Estimated by a model fitted to DFT

Crystal & Space group & Case & Method & Result \\
\hline
Hf0.5Zr0.5O2 in hafnia's polar orthorhombic form, with Hf and Zr in alternate (001) planes & - & Al on the Zr site next to S at an O site & estimated HSE06 & binding energy (positive if they attract) (Al_Zr(-1) + S_O(+2) → Al_Zr–S_O(+1)) 1.73 eV \\
wurtzite ZnO & - & I_O-Mo_Zn complex & ML-estimated HSE06 & pair binding energy for a Fermi level at mid-gap -1.03 eV \\
wurtzite GaN & - & nearest-neighbour pair of a vacant Ga site and substitutional Ni on the Ga site & ML-HSE06 & pair binding energy at total charge 0 0.85 eV \\
zinc-blende InP & F-43m & nearest-neighbor pair of Zr on the In site and an Y_In substitution & ML-predicted HSE06 & pair binding energy (Y_In(0) + Zr_In(+1) → Y_In–Zr_In(+1)) 0 eV \\
zinc-blende CdTe & - & nearest-neighbour configuration of the Mg-on-Cd substitution and the Co interstitial & ML-estimated HSE06 & binding energy for E_F pinned at the valence band's top 0.07 eV \\
bixbyite In2O3 & - & Cu_i defect immediately neighbouring Sc on the In sublattice & ML-predicted HSE06 & pair binding energy (Sc_In(0) + Cu_i(+2) → Sc_In–Cu_i(+2)) 0.32 eV \\
zinc-blende ZnS & - & Co_i-Co_i complex & surrogate HSE06 & fixed-charge binding energy (q = +1) 0.36 eV \\
α-quartz SiO2 & - & 1NN complex of Ga at a site normally held by O with Na at an interstitial site & ML-estimated HSE06 & neutral binding energy 4.8 eV \\
hexagonal La2O3 & - & C occupying one La site next to P on the O sublattice & ML-predicted HSE06 & pair binding energy at total charge +6 2.41 eV \\
4H-SiC & P63mc & nearest-neighbor pair of N in place of one C atom and an Al_C substitution & ML-predicted HSE06 & fixed-charge binding energy (q = 0) 0.74 eV \\
orthorhombic Si2N2O & - & In_Si-Mg_Si pair & estimated HSE06 & binding energy for E_F pinned at the conduction band's bottom -1.5 eV \\
h-BN & P63/mmc & interstitial F atom and an extra B atom between lattice sites side by side & estimated HSE06 & defect-pair binding energy for B_i(+1) + F_i(-1) → B_i–F_i(0) 2.32 eV \\
InGaZnO4 & P2/m & one Ge atom in place of a host In atom immediately neighbouring substitutional Na on the In site, an ordered alloy & estimated HSE06 & Fermi-level-dependent binding energy at the valence band's top 0.26 eV \\
α-Al2O3 & - & substitutional Si on the Al sublattice paired with Ta replacing an Al atom & surrogate HSE06 & binding energy evaluated at mid-gap -0.71 eV \\
wurtzite AlN & - & La on Al's site next to O on N's site & ML-estimated HSE06 & energy lowering upon pairing, La_Al(0) + O_N(-1) → La_Al–O_N(-1) 1.22 eV \\
monoclinic ZrO2 & P21/c & single Cu interstitial in the first coordination shell of Ti at a site normally held by Zr & ML-predicted HSE06 & fixed-charge binding energy (q = 0) 0.74 eV \\